These calculated values have been blurred a little, so none is exact

Calculations on W on Hf's site next to interstitial O in monoclinic HfO2 with approximate HSE06 (remark: the host may rearrange around W_Hf–O_i(-4)) yield a fixed-charge binding energy for W_Hf(-1) + O_i(-2) + e⁻ → W_Hf–O_i(-4) of 0.17 eV.